Machine-learning estimates, not calculations

We ran ML-estimated HSE on migration of the Bi_C–V_C pair in silicon carbide in F4̄3m (3C, singly positive) and found that its migration barrier is 7.03 eV. We ran surrogate HSE on Ag hopping between interstitial positions in silicon nitride in P6₃/m (β-phase, doubly positive) and found that its migration barrier is 0.18 eV. We ran ML-r²SCAN on Lu migration by the interstitial mechanism in In2O3 in Ia-3 (bixbyite, charge +3) and found that its migration barrier is 1.88 eV. When migration of the S_O–V_O pair in yttrium oxide in Ia3̄ (bixbyite, net charge 0) is calculated with ML-r²SCAN, the migration barrier is 2.95 eV. We ran ML-r²SCAN on migration of the P_Al–V_Al pair in aluminum in Fm3̄m (fcc) and found that its migration barrier is 1.32 eV. When vanadium migration by the interstitial mechanism in CdTe in F-43m (zinc-blende, charge +2) is calculated with estimated r²SCAN, the migration barrier is 0.81 eV. We ran ML-estimated HSE on Co hopping between interstitial positions in gallium nitride in P6₃mc (wurtzite, triply positive) and found that its migration barrier is 2.04 eV. When migration of the Cl_N–V_N pair in boron nitride in P6₃/mmc (hexagonal, singly positive) is calculated with ML-r²SCAN, the migration barrier is 5.8 eV. We ran estimated HSE on Mn hopping between interstitial positions in yttrium oxyfluoride in R3̄m (rhombohedral, triply positive) and found that its migration barrier is 2.06 eV. When Br migration by the interstitial mechanism in HfSiO4 in I41/amd (zircon-type, charge +3) is calculated with surrogate r²SCAN, the migration barrier is 1.08 eV. We ran estimated r²SCAN on Sb migration by the interstitial mechanism in LaAlO3 in R-3c (rhombohedral, charge +5) and found that its migration barrier is 3 eV. We ran ML-r²SCAN on C hopping between interstitial positions in hafnium oxide in Pca2₁ (polar orthorhombic, doubly positive) and found that its migration barrier is 1.41 eV. When migration of the Fe_Mo–V_Mo pair in molybdenum in Im3̄m (bcc) is calculated with ML-predicted r²SCAN, the migration barrier is 1.39 eV. We ran ML-predicted HSE on P hopping between interstitial positions in alumina in R3̄c (corundum, triply positive) and found that its migration barrier is 2.88 eV. When Br hopping between interstitial positions in zirconium silicate in I4₁/amd (zircon-type, singly negative) is calculated with surrogate HSE, the migration barrier is 0.19 eV. We ran ML-HSE on Re hopping between interstitial positions in ordered Hf₀.₅Zr₀.₅O₂ in Pc (ordered ferroelectric, singly positive) and found that its migration barrier is 2.35 eV. When Zn hopping between interstitial positions in silica in P3₂21 (α-quartz, singly positive) is calculated with estimated r²SCAN, the migration barrier is 0.11 eV. When migration of the Cu_In–V_In pair in indium phosphide in F4̄3m (zinc-blende, net charge -5) is calculated with surrogate r²SCAN, the migration barrier is 1.8 eV. We ran ML-predicted HSE on Cr hopping between interstitial positions in gallium oxide in C2/m (β-phase, doubly positive) and found that its migration barrier is 0.74 eV. We ran estimated r²SCAN on Br hopping between interstitial positions in gallium antimonide in F4̄3m (zinc-blende, singly negative) and found that its migration barrier is 0.97 eV. We ran surrogate r²SCAN on Si hopping between interstitial positions in germanium in Fd3̄m (diamond-cubic, singly positive) and found that its migration barrier is 0.74 eV. When Co hopping between interstitial positions in gallium arsenide in F4̄3m (zinc-blende, net charge 0) is calculated with ML-estimated HSE, the migration barrier is 0.26 eV. We ran ML-HSE on Sn migration by the interstitial mechanism in ZrO2 in P21/c (monoclinic, charge +2) and found that its migration barrier is 2.22 eV. We ran estimated r²SCAN on As hopping between interstitial positions in aluminum nitride in P6₃mc (wurtzite, singly positive) and found that its migration barrier is 1.33 eV.